ML estimates (not first-principles results).

- DyRb2I4F2 (C2/m, #12): ML-r2SCAN+rVV10 energy of cohesion 3.7 eV per atom
- ZrLa2Mg (P4mm, #99): ML-r²SCAN energy of cohesion 3.7 eV per atom
- LaSr3O (P63/mmc, #194): ML-r2SCAN+rVV10 energy of cohesion 3.7 eV per atom
- ordered Mg0.25Hg0.75F3 (R-3c, #167): ML-r²SCAN energy of cohesion 2.5 eV per atom